Surrogate-model predictions

[ML-predicted r²SCAN+rVV10] P-421m BaSe3(001) on I41/a SrWO4(001): interface separation energy = 0.5 J/m2
[ML-predicted r²SCAN+rVV10] fcc Rh(111)/cubic Laves phase ScNi₂(110) stack: interface separation energy = 4.8 J/m2
[ML-predicted r²SCAN+rVV10] trigonal AgScSe₂(101̄2)/ε-ZnO₂H₂(001) stack: interface separation energy = 1.1 J/m2
[ML-predicted r²SCAN+rVV10] Pm-3m FeCo(110) on I-42d AgInTe2(110) (remark: this method failed a lab check: work of separation): interface separation energy = 1.6 J/m2
[ML-predicted r²SCAN+rVV10] hexagonal LaZn₅(0001)/cubic TiW(111) [bcc (111)] stack: interface separation energy = 3.5 J/m2
[ML-predicted r²SCAN+rVV10] tetragonal Zr₅Te₄(110)/cubic ZrMo₂(100) stack: interface separation energy = 2.2 J/m2
[ML-predicted r²SCAN+rVV10] monoclinic Nb₂Se(100)/monoclinic Pt₃Si(111̄) stack: interface separation energy = 2.5 J/m2
[ML-predicted r²SCAN+rVV10] cubic V₃Si(110)/hexagonal CdS(112̄0) stack (remark: this method failed a lab check: work of separation): interface separation energy = 2.7 J/m2